Q: What does ML-r²SCAN give for CsInO2 (R-3m) (at 300 K)?
A: The 100 × τ$_{4ph}$⁻¹/τ$_{total}$⁻¹ for heat-carrying modes is 8.9.

Task: estimate the ML-r2SCAN+rVV10 result for Pu$_2$Tl$_3$SbSe$_6$ (C2/m) (at 300 K).
Answer: 100 × τ$_{4ph}$⁻¹/τ$_{total}$⁻¹ for heat-carrying modes 18.4